Surrogate-model predictions

Al(111) bonded to N-ended ε-Fe2N-structured Ta₂N(0001) by ML-predicted r²SCAN+rVV10 (remark: this method has passed no lab check, and failed one on pairs that react) => interface separation energy 2.11 J/m²
AcH₂(110) [Fm3̄m]/Co(0001) [P6₃/mmc] stack by ML-predicted r²SCAN+rVV10 => work of separation per unit area 1.62 J/m²
4H SiC(0001)A/RbDyO₂(0001) [R3̄m] stack by ML-predicted r²SCAN+rVV10 => work of separation per unit area 0.45 J/m²
Pa(110) [I4/mmm]/ZnSe(110) [F4̄3m] stack by ML-predicted r²SCAN+rVV10 (remark: this method failed a lab check: work of separation) => work of separation per unit area 1.99 J/m²